AlYMoO₆ (P4₂nm, #102); ML-r2SCAN+U and HSE06; largest shear thickness coupling k2: 4.0 %
Cd₄TeSeS₂ (I4̄2m, #121); ML-r2SCAN+rVV10 and r2SCAN; largest shear thickness coupling k2: 2.6 %
Sc₂As₄O₁₃ (C222₁, #20); ML-r2SCAN meta-GGA; largest shear thickness coupling k2: 0.2 %
CuAlTeSe (I212121); ML-r2SCAN meta-GGA; largest shear thickness coupling k2: 0.0 %
Li(H2SO3)(HSO3) (Pc); ML-r2SCAN meta-GGA; largest shear thickness coupling k2: 3.6 %
Ba₆Mn₅O₁₅ (R32, #155); ML-r2SCAN+U and HSE06; largest shear thickness coupling k2: 0.3 %
Mn2OF3 (Amm2); ML-r2SCAN+U and HSE06; largest shear thickness coupling k2: 3.6 %
CdBr₂ (P4₃2₁2, #96); ML-r2SCAN meta-GGA; largest shear thickness coupling k2: 0.0 %
LiCs3Mo2O8 (P63mc); ML-r2SCAN meta-GGA; largest shear thickness coupling k2: 4.5 %
Gd₅Ga₃O₁₂ (I2₁2₁2₁, #24); ML-r2SCAN and HSE06; largest shear thickness coupling k2: 0.2 %
Ca2MgSb2 (Cmc21); ML-r2SCAN+rVV10 and r2SCAN; largest shear thickness coupling k2: 18.2 %
NbFe₆Se₂F₉ (Amm2, #38); ML-r2SCAN+U and HSE06; largest shear thickness coupling k2: 2.0 %
La2MnZrS6 (P-4m2); ML-r2SCAN meta-GGA; largest shear thickness coupling k2: 3.0 %
TiScTaO₆ (P4₂nm, #102); ML-r2SCAN meta-GGA; largest shear thickness coupling k2: 0.1 %
V₃Sb(PO₄)₄ (Pm, #6); ML-r2SCAN+U and HSE06; largest shear thickness coupling k2: 3.2 %
Ag₃AsS₄ (P4̄3m, #215); ML-r2SCAN meta-GGA; largest shear thickness coupling k2: 12.7 %